Predictions of a model fitted to DFT for known or invented materials (not calculations):

compound	symmetry	method	absorption cross section per unit volume of a small sphere in water from 400 to 700 nm [μm²/μm³]
ZrMo3Ga2C2	P3m1	ML-r²SCAN	12
NiPt3Si4	Pm	ML-r²SCAN	11